Estimates for ideal, clean interfaces

estimated r²SCAN+rVV10 gives hafnium(10-11) deposited on barium nickelate (10-10) (remark: this method failed a lab check: work of separation) an ideal work of separation of 5.7 J m⁻². estimated r²SCAN+rVV10 predicts that perovskite calcium stannate (100) deposited on yttrium fluoride (010) has an ideal work of separation of 1.4 J m⁻². estimated r²SCAN+rVV10 gives PrMg2(110) deposited on strontium sulfide (100) (remark: this method failed a lab check: work of separation) an ideal work of separation of 0.8 J m⁻². estimated r²SCAN+rVV10 predicts that P4/mmm FePt(001) on Fm-3m LaMg3(100) has an ideal work of separation of 3.2 J m⁻².